Values estimated by a neural network for possibly hypothetical materials (not calculations):

ML-G0W0 with spin-orbit coupling run on GaSiRuO2 (Pa-3) finished: predicted band gap = 1.1 eV